Approximate values: calculated results with some random noise added.

Density functional theory with approximate r2SCAN puts the lowest energy found at a separation of 4.41 Å relative to the nearest-neighbor pair (charge state 0) for the Ga$_{\mathrm{Ge}}$–As$_{\mathrm{Ge}}$ center in argutite (GeO$_{2}$) at about 0.3 eV.
If you need the lowest energy found at a separation of 5.45 Å relative to the nearest-neighbor pair (charge state +1) for the Te$_{\mathrm{Si}}$–Al$_{\mathrm{Si}}$ center in Si, approximate r2SCAN gives about 0.78 eV.
For Al on Sn's site next to F on O's site in rutile SnO2 (P42/mnm), the lowest energy found at a separation of 4.67 Å relative to the nearest-neighbor pair (charge state 0) expected from approximate r2SCAN is about 0.50 eV.
In the approximate r2SCAN description of the V$_{\mathrm{Se}}$–Mo$_{\mathrm{W}}$ center in 2H-WSe$_{2}$, the lowest energy found at a separation of 4.14 Å relative to the nearest-neighbor pair (charge state 0) is -0.1 eV.
In the case of S on O's site next to Zr on Ga's site in beta-Ga2O3 (C2/m), the lowest energy found at a separation of 3.65 Å relative to the nearest-neighbor pair (charge state +1) from approximate r2SCAN is -0.76 eV.
For the Y$_{\mathrm{Al}}$–Cl$_{\mathrm{O}}$ center in corundum (Al$_{2}$O$_{3}$), the approximate r2SCAN lowest energy found at a separation of 4.33 Å relative to the nearest-neighbor pair (charge state +1) is about 0.76 eV.
For the V$_{\mathrm{O}}$–F$_{\mathrm{O}}$ center in rutile SnO$_{2}$, we find the approximate r2SCAN lowest energy found at a separation of 4.76 Å relative to the nearest-neighbor pair (charge state +3) to be about -0.4 eV.
With exchange and correlation described by approximate r2SCAN, the lowest energy found at a separation of 4.52 Å relative to the nearest-neighbor pair (charge state +2) for the Bi$_{\mathrm{Si}}$–Bi$_{\mathrm{Si}}$ center in Si is about -0.14 eV.
We consider the C$_{\mathrm{Si}}$–B$_{\mathrm{Si}}$ center in 4H-SiC (P6$_{3}$mc), for which the approximate r2SCAN lowest energy found at a separation of 4.36 Å relative to the nearest-neighbor pair (charge state -1) is about -0.08 eV.
For the V$_{\mathrm{La}}$–N$_{\mathrm{O}}$ center in rhombohedral AlLaO$_{3}$ (R$\bar{3}$c), the lowest energy found at a separation of 4.65 Å relative to the nearest-neighbor pair (charge state -4) expected from approximate r2SCAN is about -0.24 eV.
Checked the approximate r2SCAN lowest energy found at a separation of 4.97 Å relative to the nearest-neighbor pair (charge state -2) for the V$_{\mathrm{Sc}}$–Si$_{\mathrm{Sc}}$ center in cubic Sc$_{2}$O$_{3}$ and got 0.7 eV.
The approximate r2SCAN functional places the lowest energy found at a separation of 4.56 Å relative to the nearest-neighbor pair (charge state -1) for the V$_{\mathrm{Zn}}$–Al$_{\mathrm{Zn}}$ center in ZnO at about 0.5 eV.
The approximate r2SCAN lowest energy found at a separation of 4.54 Å relative to the nearest-neighbor pair (charge state +4) for the V$_{\mathrm{O}}$–V$_{\mathrm{O}}$ center in bixbyite In$_{2}$O$_{3}$ is about -0.23 eV.
The predicted lowest energy found at a separation of 3.55 Å relative to the nearest-neighbor pair (charge state +1) for N on O's site next to W on Hf's site in HfZrO4 (Pc, an ordered alloy) (remark: a level of N_O–W_Hf may be missing), using approximate r2SCAN, is about 1.71 eV.
Result for N on O's site next to Ti on Hf's site in HfO2 (Pca21), approximate r2SCAN level, lowest energy found at a separation of 4.47 Å relative to the nearest-neighbor pair (charge state -1): 0.31 eV.
